Surrogate-model predictions

## diamond, first-neighbour pair formed by a single Cr interstitial and Zn occupying one C site
estimated HSE06 results
Fermi-level-dependent binding energy at the conduction band's bottom: 1.83 eV

## HfO2 (space group Pca21), nearest-neighbour pair of Be occupying one Hf site and a single Cu interstitial
estimated HSE06 results
fixed-charge binding energy (q = +3): 1.26 eV

## monoclinic ZrO2, Mo on Zr's site next to Sc on Zr's site
ML-HSE06 results
binding energy associated with Mo_Zr(-1) + Sc_Zr(-1) → Mo_Zr–Sc_Zr(-2): -0.15 eV

## In0.5Ga0.5As, with In and Ga in alternate (001) planes (the real alloy is mostly random), aluminum at an indium site paired with a P_In substitution
ML-estimated HSE06 results
energy lowering upon pairing, Al_In(0) + P_In(0) → Al_In–P_In(0): 0.06 eV